Estimates, from a fitted model

Columns: ML-estimated band gap [eV]; ML-estimated Debye characteristic temperature [K]
ScVTe0.08Se1.92O8: 2.8 362
CrGeTe2.9Se0.1: 0.39 198
As4HfSi: 0.67 352
INa3S: 3.2 243
In1.8Y0.2S3: 2.0 265
BeLaOP: 1.8 449
HfS1.76Te0.24: 1.1 221
RuS1.87Te0.1: 1.3 513
Zn0.9186Hg0.0484Ga0.022In2Se4: 1.8 208
NaTe3Ag5: 0.58 138
BiCu2NaSe3: 0.8 190
CeTeBr: 1.9 192
Mn0.7Zn0.3GeN2 (Pna21): 2.6 541
S1.9Se0.1Ti: 0.59 326
EuIr2S4: 0.8 256
Na2Ga2GeSe6: 2.6 189